A fitted model's guesses for possibly hypothetical materials.

Within ML-r2SCAN, quasi-harmonic to first order, Bi2S3 (#167) is found to have a direction-averaged linear expansion coefficient αL(300 K) computed with the r2SCAN functional of 10.8 ppm/°C.
Np6O23Sc3Sr4 (#164) was studied in ML-r2SCAN, quasi-harmonic to first order, where its direction-averaged linear expansion coefficient αL(300 K) computed with the r2SCAN functional equals 8.2 ppm/°C.
BaMgSi (#129) was studied in ML-r2SCAN, quasi-harmonic to first order, where its direction-averaged linear expansion coefficient αL(300 K) computed with the r2SCAN functional equals 15.4 ppm/°C.
Within ML-r2SCAN, quasi-harmonic to first order, Sm4Dy2Te8O25 (Pnma) is found to have a direction-averaged linear expansion coefficient αL(300 K) computed with the r2SCAN functional of 8.8 ppm/°C.
Within ML-r²SCAN, Tl8Cu2Sn4Te13 (P21/c) is found to have an average linear thermal expansion coefficient at room temperature of 23.1 ppm/°C.
Within ML-r2SCAN+rVV10, Cu2HgSnS4 (I-42m) is found to have an average linear thermal expansion coefficient at room temperature of 9.0 ppm/°C.
Within ML-r²SCAN, Ce3O14Th4 (#12) is found to have an average linear thermal expansion coefficient at room temperature of 9.2 ppm/°C.
Within ML-r²SCAN, Au2In3Ru2Sr2 (#164) is found to have an average linear thermal expansion coefficient at room temperature of 14.0 ppm/°C.
Within ML-r2SCAN+rVV10, quasi-harmonic to first order, wurtzite-derived Mg2N3P is found to have a direction-averaged linear expansion coefficient αL(300 K) computed with the r2SCAN functional of 5.2 ppm/°C.
AgCd2InS4 (#121) was studied in ML-r2SCAN+rVV10, where its average linear thermal expansion coefficient at room temperature equals 3.5 ppm/°C.
Within ML-r²SCAN, N-phase NaNbO3 is found to have an average linear thermal expansion coefficient at room temperature of 13.5 ppm/°C.
Within ML-r2SCAN, quasi-harmonic to first order, BH9N3P (#14) is found to have a direction-averaged linear expansion coefficient αL(300 K) computed with the r2SCAN functional of 26.3 ppm/°C.
ScSi (#63) was studied in ML-r²SCAN, where its average linear thermal expansion coefficient at room temperature equals 9.4 ppm/°C.
Within ML-r2SCAN, quasi-harmonic to first order, Na2LaSb3O10 (P23) is found to have a direction-averaged linear expansion coefficient αL(300 K) computed with the r2SCAN functional of 8.3 ppm/°C.
AlCaSbTe (#186) was studied in ML-r2SCAN, quasi-harmonic to first order, where its direction-averaged linear expansion coefficient αL(300 K) computed with the r2SCAN functional equals 10.0 ppm/°C.
Within ML-r2SCAN, quasi-harmonic to first order, C5Ru6Zr5 (#123) is found to have a direction-averaged linear expansion coefficient αL(300 K) computed with the r2SCAN functional of 6.1 ppm/°C.
LaS8Ti4 (#166) was studied in ML-r2SCAN, quasi-harmonic to first order, where its direction-averaged linear expansion coefficient αL(300 K) computed with the r2SCAN functional equals 11.9 ppm/°C.
Within ML-r2SCAN+rVV10, quasi-harmonic to first order, Sb2Te3 (#166) is found to have a direction-averaged linear expansion coefficient αL(300 K) computed with the r2SCAN functional of 15.7 ppm/°C.
Within ML-r²SCAN, As2CdGeP2Sn (#76) is found to have an average linear thermal expansion coefficient at room temperature of 7.5 ppm/°C.
Within ML-r2SCAN, quasi-harmonic to first order, K2RbZr8N11 (I4/m) is found to have a direction-averaged linear expansion coefficient αL(300 K) computed with the r2SCAN functional of 8.0 ppm/°C.
BSc2Ta3 (#162) was studied in ML-r2SCAN+rVV10, quasi-harmonic to first order, where its direction-averaged linear expansion coefficient αL(300 K) computed with the r2SCAN functional equals 6.6 ppm/°C.
Within ML-r²SCAN, GeMn2Si3 (#59) is found to have an average linear thermal expansion coefficient at room temperature of 10.1 ppm/°C.
Al6WO12 (P42mc) was studied in ML-r²SCAN, where its average linear thermal expansion coefficient at room temperature equals 5.2 ppm/°C.
Within ML-r2SCAN, quasi-harmonic to first order, La2SnO5 (C2/c) is found to have a direction-averaged linear expansion coefficient αL(300 K) computed with the r2SCAN functional of 5.9 ppm/°C.